Rough figures, taken from calculations and perturbed at random.

This section concerns the Σ5(100) twist GB of Cu with its roomy and tight lattice sites both vacant, whose E_seg per defect in approximate r2SCAN is -0.68 eV.
[approximate r2SCAN+rVV10 with HSE06 band edges] The CBO (film relative to the substrate) for Fd-3m Si(111) on I4/mmm Bi2O2Se(101) is about 1.9 eV.
According to approximate r2SCAN, the energy barrier for three-dimensional migration for Ag migration by the interstitial mechanism in BAs (F-43m, zinc-blende, charge +1) equals about 1.08 eV.
The VBO (first layer relative to the second layer) for the InGaAs (In fraction 0.5)/InAlP (In fraction 0.9375) heterojunction (substrate: InP(001)), according to approximate HSE06+SOC, is about 0.43 eV.
For a system consisting of the cubic Sc2O3(110)/cubic NaCl(100) interface, the approximate r2SCAN+rVV10 with HSE06 band edges CBO (film relative to the substrate) is 0.0 eV.
Approximate r2SCAN predicts the energy of vacancy formation for W migration by the vacancy mechanism in Mo (Im-3m, bcc, on Mo's site, paired with a vacancy of Mo) to be about 3.40 eV.
Note that the approximate r2SCAN activation energy of diffusion for the Pd–vacancy pair moving on the Ta sublattice in Ta (Im-3m, bcc) is about 4.47 eV.
The approximate r2SCAN+rVV10 with HSE06 band edges prediction for the barrier height ΦBn of I4/mmm ZrH2(101) on P4mm PbTiO3(100) (remark: this method failed a lab check: a barrier's change between two metals on one substrate) is about 0.3 eV.
We consider a defect pair of Zn incorporated on the Ga sublattice and N incorporated on the P sublattice in zincblende GaP (F-43m), for which the approximate r2SCAN lowest energy found at a separation of 4.52 Å relative to the nearest-neighbor pair (charge state -1) is about 0.64 eV.
For reference, the approximate HSE06 (2+/-) charge transition level below the CBM for a defect pair of Zn incorporated on the In sublattice and C incorporated on the P sublattice in zincblende InP (F-43m) (remark: C_P–Zn_In(+2) can rearrange into a lower defect; the host may rearrange around C_P–Zn_In(+2)) is 1.52 eV.
The short answer is that the approximate HSE06+SOC ΔΦBn for Ga for Si in plane 3 (site 1, with 4 Si as neighbours) at a contact of amorphous Co0.50Si0.50 on Si, sample 3 (remark: the film changed) is 0.4 eV.
If approximate r2SCAN is used for a defect pair of a vacant N site and Sc incorporated on the Ga sublattice in wurtzite GaN (P6_3mc), the resulting complex binding energy (Sc_Ga× + Va_N••• → (Sc_Ga–Va_N)•••, isolated defects minus complex) is about -0.12 eV.
Property: complex binding energy (N_C• + P_Si• → (N_C–P_Si)••, isolated defects minus complex); system: N on C's site next to P on Si's site in 4H-SiC (P63mc); approximate HSE06 value: about -1.48 eV.
Evaluating the interfacial segregation energy relative to bulk Si0.5Ge0.5 for Cl in an interfacial interstitial site of the Si0.5Ge0.5/Si(111) heterostructure (1.95×10¹⁴ atoms/cm²) (remark: the alloy is an ordered stand-in) with approximate r2SCAN gives -0.02 eV.
[approximate HSE06] The metastable (0/-) charge transition level below the CBM for a defect pair of a vacant Zn site and Al incorporated on the Ga sublattice in InGaZnO4 (P2/m, ordered alloy) (remark: the host may rearrange around Al_Ga–v_Zn(0); Al_Ga–v_Zn can rearrange into a lower defect) is about 1.96 eV.
Next is interstitial Al (Al_i) diffusion in SiO2 (P3_221, α-quartz, triply positive), where approximate r2SCAN puts the activation barrier for 3D migration (upper bound) at 1.65 eV.
